Machine-learning estimates, not calculations

Q: What does ML-predicted r2SCAN+rVV10 give for a film of Ta (100) [Im3̄m] on NbIr₃ (111) [Pm3̄m]?
A: The work of separation is 5.09 J/m².

Q: What does ML-predicted r2SCAN+rVV10 give for a film of Ag₂SeO₄ (011) [Fddd] on Co₃O₄ (110) [Fd3̄m]?
A: The work of separation is 1.39 J/m².

Q: What does ML-predicted r2SCAN+rVV10 give for a film of ZrO₂ (001) [P4₂/nmc] on K₃OI (100) [Pm3̄m]?
A: The work of separation is 1.79 J/m².

Task: estimate the ML-predicted r2SCAN+rVV10 result for the TiSi-terminated Ti₅Si₃ (0001)–Zn (0001) interface (remark: this method has passed no lab check, and failed one on pairs that react).
Answer: work of separation 2.23 J/m²